Estimates, from a fitted model

# ML-estimated Young modulus [GPa]; ML-estimated melting temperature [K]; ML-estimated enthalpy of formation from the elements [eV per atom]; ML-estimated bulk modulus K [GPa]; ML-estimated mean atomic volume [Å³]
C5HfMgNbVZr = 354, 2602, -0.67, 213, 11.57
Ti0.38Ta0.53V0.09C0.9Al0.1 = 397, 2726, -0.77, 244, 11.34
FeZr = 171, 1805, -0.19, 137, 16.30
CeAlSi0.22Ge0.78 = 127, 1694, -0.72, 82, 22.4
S12Sc2Se3 = 25.5, 658, -0.64, 16.5, 24.1
CSc3 = 100, 1865, -0.53, 78, 19.45
Pt3.92Rh2.08 (Fm-3m) = 246, 2018, 0.01, 275, 14.56
Hf2In3NV2 = 180, 1677, -0.55, 139, 17.08
Ta2Zr = 91, 2382, -0.05, 143, 20.0
Ca2Mn12Al3O27 = 202, 1741, -2.40, 173, 10.05
MgSb = 58, 999, -0.37, 42.1, 27.2
Hf0.8V0.2C = 440, 3555, -0.93, 246, 11.95
CoHoSi5 = 180, 1510, -0.44, 124, 15.83
CsYF4 = 49.9, 1190, -3.98, 42.5, 18.49
AlO8P2Pr = 134, 1474, -3.18, 92, 12.15
Ga3NSb = 96, 902, -0.22, 76, 18.35
Eu2La2O7Sr = 146, 2302, -3.55, 115, 15.62
Hf0.28Si0.72N = 265, 2170, -1.36, 149, 11.68
Ca0.01Gd0.99CrO3 = 252, 2679, -3.16, 200, 11.15
B4PtSiTi6 = 352, 2487, -0.93, 195, 12.05
Ge0.444Mo0.296V0.21O2 (P4_2/mnm) = 255, 1495, -2.06, 175, 10.38
AsBa4 = 15.9, 1039, -0.58, 11.4, 53.0
Ta2SnN = 192, 2024, -0.62, 204, 15.10
LaCrSeO6 = 156, 1711, -2.22, 138, 12.68
CaCo1.9Ni0.1N2 = 154, 1518, -0.50, 108, 12.30
Ni4Zr = 225, 1712, -0.42, 185, 12.63
GaFe3C (Pm-3m) = 247, 1386, -0.07, 198, 10.83
ordered ZrSn0.5Ge0.5 = 155, 1967, -0.82, 117, 20.5
Ti2Ta3Ca2N3 (Fm-3m) = 220, 2150, -1.07, 150, 15.08
Pt4.73Ni1.27 = 225, 1750, -0.03, 260, 14.23
Ge2Mn3 (P4/mbm) = 160, 1231, -0.18, 92, 14.04
C8Hf9Si5 = 287, 2485, -0.77, 187, 13.59